Ca₃BSb₃ (Pnma)
functional: ML-r2SCAN+rVV10
average phonon wavenumber: 183 cm⁻¹

intermetallic Mg₃Ti₂Al₁₈ (Fd3̄m)
functional: ML-r2SCAN
average phonon wavenumber: 234 cm⁻¹

MgTiZnSe₅O₂ (P4̄2₁m)
functional: ML-r2SCAN
average phonon wavenumber: 216 cm⁻¹

RbCaCuAg₂P₃ (Pmn2₁)
functional: ML-r2SCAN
average phonon wavenumber: 163 cm⁻¹

YVO3 (Pnma)
functional: ML-r2SCAN+U
average phonon wavenumber: 357 cm⁻¹

ReGe (rhenium germanide) (P2₁3)
functional: ML-r2SCAN
average phonon wavenumber: 167 cm⁻¹

GaSbTe₂ (R3m)
functional: ML-r2SCAN+rVV10
average phonon wavenumber: 90 cm⁻¹

SiGe₃Bi₃BO₁₄ (Fd3̄m)
functional: ML-r2SCAN
average phonon wavenumber: 413 cm⁻¹

MgGaTiO₄ (magnesium gallium titanium oxide) (P4₁22)
functional: ML-r2SCAN+U
average phonon wavenumber: 389 cm⁻¹

CuSc₅Se₈ (copper scandium selenide) (F4̄3m)
functional: ML-r2SCAN+rVV10
average phonon wavenumber: 162 cm⁻¹

Cd(OLi)Cl (P21)
functional: ML-r2SCAN+rVV10
average phonon wavenumber: 264 cm⁻¹

Y₃Si₂S₈I (P1)
functional: ML-r2SCAN
average phonon wavenumber: 235 cm⁻¹

Mg₄TiBiPO₉ (Pm)
functional: ML-r2SCAN
average phonon wavenumber: 400 cm⁻¹

Ba3In2Sb4 (C2/c)
functional: ML-r2SCAN+rVV10
average phonon wavenumber: 92 cm⁻¹

Cu5Rh (R32)
functional: ML-r2SCAN
average phonon wavenumber: 166 cm⁻¹

Ca₃Nb₂O₈ (calcium niobium oxide) (C2/m)
functional: ML-r2SCAN
average phonon wavenumber: 351 cm⁻¹

Sr₂FeO₂Cl₂ (I4/mmm)
functional: ML-r2SCAN+U
average phonon wavenumber: 211 cm⁻¹

Ni7O2(AsO6)(AsO4) (Imma)
functional: ML-r2SCAN+U
average phonon wavenumber: 381 cm⁻¹

melilite-type Ca₂GeAl₂O₇
functional: ML-r2SCAN
average phonon wavenumber: 409 cm⁻¹

LiRuF₆ (lithium ruthenium fluoride) (R3̄)
functional: ML-r2SCAN
average phonon wavenumber: 316 cm⁻¹

KMn₄Ni₉Se₆ (potassium manganese nickel selenide) (P4̄2₁c)
functional: ML-r2SCAN
average phonon wavenumber: 165 cm⁻¹

LiYBr₄ (lithium yttrium bromide) (I4₁/a)
functional: ML-r2SCAN
average phonon wavenumber: 137 cm⁻¹

SrAgAuGeS₄ (Pnma)
functional: ML-r2SCAN+rVV10
average phonon wavenumber: 177 cm⁻¹

MgAl₂SiAs₄ (Cmcm)
functional: ML-r2SCAN
average phonon wavenumber: 221 cm⁻¹

HoOCl (R-3m)
functional: ML-r2SCAN
average phonon wavenumber: 256 cm⁻¹

CoCrMoO₆ (cobalt chromium molybdenum oxide) (P4₂nm)
functional: ML-r2SCAN+U
average phonon wavenumber: 424 cm⁻¹

Al₃In₆At₅I₁₀ (P2₁)
functional: ML-r2SCAN
average phonon wavenumber: 92 cm⁻¹

Ca₂NiTeO₆ (I4/m)
functional: ML-r2SCAN+U
average phonon wavenumber: 350 cm⁻¹

Pb₅GeSe₆ (C2/m)
functional: ML-r2SCAN+rVV10
average phonon wavenumber: 83 cm⁻¹

La₂Ti₂Fe₂₂O₃₉ (lanthanum titanium iron oxide) (I4₁/a)
functional: ML-r2SCAN+U
average phonon wavenumber: 351 cm⁻¹

Ba6(BP4O16)(PO4) (I-4c2)
functional: ML-r2SCAN
average phonon wavenumber: 451 cm⁻¹

BiCd₂SbO₆ (R3)
functional: ML-r2SCAN
average phonon wavenumber: 292 cm⁻¹